Machine-learning estimates (not first-principles results)

According to ML-r2SCAN+rVV10, Cu(110)/MoSe2(0001) has an interface dipole of 0.08 eV.
According to ML-r2SCAN+rVV10, F-43m InP(110) on P63/mmc CuAlO2(10-10) has an interface dipole of 0.28 eV.
At the ML-r2SCAN+rVV10 level, Fm-3m Ir(111) on Pnma YFeO3(110) shows an interface dipole of 1.31 eV.
According to ML-r2SCAN+rVV10, RbLuSe2(0001)/SrAl4O7(100) has an interface dipole of -0.85 eV.
At the ML-r2SCAN+rVV10 level, Pt(111)/As2Te3(201) shows an interface dipole of 1.14 eV.
According to ML-r2SCAN+rVV10, Pm-3m NbIr3(110) on I4/m CsAgO(110) has an interface dipole of 2.94 eV.
At the ML-r2SCAN+rVV10 level, IrF3(01-12)/Ta3N5(001), lattice match 2 shows an interface dipole of 2.98 eV.
According to ML-r2SCAN+rVV10, P42/mnm IrO2(110) on Pnnm OsAs2(101) has an interface dipole of 1.26 eV.
According to ML-r2SCAN+rVV10, CaZrO3(100)/SnO2(100) has an interface dipole of -1.88 eV.
According to ML-r2SCAN+rVV10, PbF4(001)/Si(100) has an interface dipole of 3.20 eV.
At the ML-r2SCAN+rVV10 level, Fm-3m La(110) on R3c Ag3AsSe3(11-20) shows an interface dipole of -1.48 eV.
According to ML-r2SCAN+rVV10, AgAlSe2(110)/cubic GeTe(110) has an interface dipole of 0.47 eV.
At the ML-r2SCAN+rVV10 level, TiO2(100) (P4_2/mnm)/BaAu2P4(001) shows an interface dipole of 0.64 eV.
According to ML-r2SCAN+rVV10, CuScO2(11-20)/hexagonal BN(0001) has an interface dipole of 0.35 eV.
According to ML-r2SCAN+rVV10, Au(111)/Bi4Si3O12(110) has an interface dipole of 0.42 eV.
At the ML-r2SCAN+rVV10 level, Ta2Te3(20-1)/RuAs2(010) shows an interface dipole of -0.21 eV.
According to ML-r2SCAN+rVV10, InGaSb2(100) [zincblende (110)]/OsSb2(101) has an interface dipole of -0.26 eV.
At the ML-r2SCAN+rVV10 level, Ag2SO4(011)/BiI3(01-12) shows an interface dipole of 0.16 eV.
At the ML-r2SCAN+rVV10 level, Sb2Te(0001)/Ge(100) shows an interface dipole of -0.14 eV.
According to ML-r2SCAN+rVV10, Pm-3m Ba3SnO(111) on P6/mmm Li3N(10-10) has an interface dipole of 0.97 eV.
According to ML-r2SCAN+rVV10, Na3Sb(10-10)/Sr2TiO4(001) has an interface dipole of 0.72 eV.
According to ML-r2SCAN+rVV10, Xe(111)/SiGe(110) has an interface dipole of -0.32 eV.
At the ML-r2SCAN+rVV10 level, TiN(100)/CaP(10-10) shows an interface dipole of 0.08 eV.
At the ML-r2SCAN+rVV10 level, polar orthorhombic ZrO2(110)/SnSe(010) (Cmcm) shows an interface dipole of -0.71 eV.
According to ML-r2SCAN+rVV10, I4/mmm WSi2(101) on Pna21 LiB3O5(210) has an interface dipole of 1.15 eV.
According to ML-r2SCAN+rVV10, R-3m TlBiS2(0001) on I4/mmm La2O2Te(101) has an interface dipole of 1.09 eV.
At the ML-r2SCAN+rVV10 level, Li3P(0001)/Ca3GeSe(001) (Pnma) shows an interface dipole of -0.39 eV.
According to ML-r2SCAN+rVV10, FeAs2(001)/cubic HfO2(111), lattice match 2 has an interface dipole of 0.36 eV.
According to ML-r2SCAN+rVV10, Pb2OClF(001)/GaAs(110) has an interface dipole of -0.51 eV.
At the ML-r2SCAN+rVV10 level, LiI(110)/CaGeN2(001) shows an interface dipole of 0.58 eV.
According to ML-r2SCAN+rVV10, hexagonal C(0001)/AlAs(100) has an interface dipole of -0.63 eV.
According to ML-r2SCAN+rVV10, Na2Se(111)/Rb2ZnCl4(001) has an interface dipole of -0.02 eV.